Estimates from a network trained on simulations for real and hypothetical materials (not first-principles results).

ZrC(100)–1L-SnSe<sub>2</sub> interface
functional: ML-r²SCAN+rVV10 with HSE06 band edges
remark: this method failed a lab check
electron barrier: 0.02 eV

TaS<sub>2</sub>–1L-MoSi<sub>2</sub>N<sub>4</sub> interface
functional: ML-r²SCAN+rVV10 with HSE06 band edges
remark: this method failed a lab check
electron barrier: 1.99 eV

IrTe<sub>2</sub>–1L-WSSe (Se side down) interface
functional: ML-r²SCAN+rVV10 with HSE06 band edges
remark: this method failed a lab check
electron barrier: 1.45 eV

NbN(100)–1L-h-BN interface
functional: ML-r²SCAN+rVV10 with HSE06 band edges
remark: this method failed a lab check
electron barrier: 1.30 eV

TiS<sub>2</sub>–1L-PdSe<sub>2</sub> interface
functional: ML-r²SCAN+rVV10 with HSE06 band edges
remark: this method failed a lab check
electron barrier: 1.77 eV

Ti(10-10)–1L-GeSe interface
functional: ML-r²SCAN+rVV10 with HSE06 band edges
remark: this method failed a lab check
electron barrier: 0.92 eV

Rh(111)–1L-MoS<sub>2</sub> interface
functional: ML-r²SCAN+rVV10 with HSE06 band edges
remark: this method failed a lab check
electron barrier: 0.86 eV

monolayer PtTe2 on Re(10-10)
functional: ML-r²SCAN+rVV10 with HSE06 band edges
remark: this method failed a lab check
electron barrier: 1.15 eV

ZrSiTe–1L-ZrS<sub>2</sub> interface
functional: ML-r²SCAN+rVV10 with HSE06 band edges
remark: this method failed a lab check
electron barrier: 0.29 eV

ZrSiSe–1L-InSe interface
functional: ML-r²SCAN+rVV10 with HSE06 band edges
remark: this method failed a lab check
electron barrier: 0.83 eV

monolayer ZrSe2 on Sb(01-12)
functional: ML-r²SCAN+rVV10 with HSE06 band edges
remark: this method failed a lab check
electron barrier: 0.23 eV

Cu(100)–1L-SnS interface
functional: ML-r²SCAN+rVV10 with HSE06 band edges
remark: this method failed a lab check
electron barrier: 0.76 eV

NbC(100)–1L-WSi<sub>2</sub>N<sub>4</sub> interface
functional: ML-r²SCAN+rVV10 with HSE06 band edges
remark: this method failed a lab check
electron barrier: 0.48 eV

Cu(100)–1L-TiS<sub>3</sub> interface
functional: ML-r²SCAN+rVV10 with HSE06 band edges
remark: this method failed a lab check
electron barrier: 0.20 eV

monolayer ZrNCl on Pb(111)
functional: ML-r²SCAN+rVV10 with HSE06 band edges
remark: this method failed a lab check
electron barrier: 0.14 eV

monolayer BiOI on NiAl(110)
functional: ML-r²SCAN+rVV10 with HSE06 band edges
remark: this method failed a lab check
electron barrier: -0.17 eV

AuIn<sub>2</sub>(111)–1L-WSi<sub>2</sub>N<sub>4</sub> interface
functional: ML-r²SCAN+rVV10 with HSE06 band edges
remark: this method failed a lab check
electron barrier: 0.87 eV

monolayer PtSe2 on Ru(10-10)
functional: ML-r²SCAN+rVV10 with HSE06 band edges
remark: this method failed a lab check
electron barrier: 1.32 eV

Td-WTe<sub>2</sub>–1L-WSi<sub>2</sub>N<sub>4</sub> interface
functional: ML-r²SCAN+rVV10 with HSE06 band edges
remark: this method failed a lab check
electron barrier: 1.58 eV

ZrSiSe–1L-HfS<sub>2</sub> interface
functional: ML-r²SCAN+rVV10 with HSE06 band edges
remark: this method failed a lab check
electron barrier: 0.29 eV

Tl(10-10)–1L-arsenene interface
functional: ML-r²SCAN+rVV10 with HSE06 band edges
remark: this method failed a lab check
electron barrier: 0.52 eV

Ag(110)–1L-SnSe interface
functional: ML-r²SCAN+rVV10 with HSE06 band edges
remark: this method failed a lab check
electron barrier: 0.58 eV

NbN(100)–1L-HfS<sub>2</sub> interface
functional: ML-r²SCAN+rVV10 with HSE06 band edges
remark: this method failed a lab check
electron barrier: 0.25 eV

monolayer PtS2 on NbN(100)
functional: ML-r²SCAN+rVV10 with HSE06 band edges
remark: this method failed a lab check
electron barrier: 0.89 eV

NiTe<sub>2</sub>–1L-BiOBr interface
functional: ML-r²SCAN+rVV10 with HSE06 band edges
remark: this method failed a lab check
electron barrier: -0.15 eV

ZrSiS–1L-GeS interface
functional: ML-r²SCAN+rVV10 with HSE06 band edges
remark: this method failed a lab check
electron barrier: 1.60 eV

Td-WTe<sub>2</sub>–1L-MoTe<sub>2</sub> interface
functional: ML-r²SCAN+rVV10 with HSE06 band edges
remark: this method failed a lab check
electron barrier: 0.97 eV

Ru(0001)–1L-SnS interface
functional: ML-r²SCAN+rVV10 with HSE06 band edges
remark: this method failed a lab check
electron barrier: 0.82 eV

AuAl<sub>2</sub>(111)–1L-h-BN interface
functional: ML-r²SCAN+rVV10 with HSE06 band edges
remark: this method failed a lab check
electron barrier: 2.41 eV

Ti<sub>3</sub>C<sub>2</sub>Cl<sub>2</sub>–1L-WS<sub>2</sub> interface
functional: ML-r²SCAN+rVV10 with HSE06 band edges
remark: this method failed a lab check
electron barrier: 0.83 eV

Cd(10-10)–1L-InSe interface
functional: ML-r²SCAN+rVV10 with HSE06 band edges
remark: this method failed a lab check
electron barrier: 0.14 eV

TiN(110)–1L-PdSe<sub>2</sub> interface
functional: ML-r²SCAN+rVV10 with HSE06 band edges
remark: this method failed a lab check
electron barrier: 0.98 eV